ML-r²SCAN+rVV10 shifted to the HSE06 gap gives monoclinic InLaF6 (C2) an onset of direct absorption at 10 per μm of 8.6 eV.
ML-r²SCAN with HSE06 band edges predicts that a H interstitial defect in monoclinic SrGaTaO5 (C2/c) (in the growth that favours it most) (remark: further charges may be stable) has a formation energy with Fermi level at valence band top (charge -1) of 6.2 eV.
ML-r²SCAN shifted to the HSE06 gap gives monoclinic Sr3EuH24IrPt3 (P21/c) an estimated onset above band gap of 0.06 eV.
ML-r²SCAN predicts that Fr2RaNb2O7 (C2/m) has a highest longitudinal phonon frequency at gamma of 828 cm-1.
ML-r²SCAN gives tetragonal MoCo40Ge39 (I4/m) a Young's modulus of 223 GPa.
ML-DD-RSH-CAM predicts that the O vacancy in triclinic MgMo3O4 (P-1) (remark: further charges may be stable) has a transition level below conduction band (0/-1) of 0.6 eV.
ML-r²SCAN gives tetragonal Sr2MoO4 (I4/mmm) a volume of 14 Å³ per atom.
ML-r²SCAN+U gives a (100) slab of triclinic Ba2MgV2Si4O14 (P1) a tensile surface stress averaged over directions of 0.3 N/m.